At the ML-r2SCAN+rVV10 level, the (01-1) face of Ca2ZnPd2Au (#2) shows a surface formation energy of 1.1 J m-2.
At the ML-r2SCAN+rVV10 level, Cd2TaN3 (#36) shows a predicted energy gap of 1.6 eV.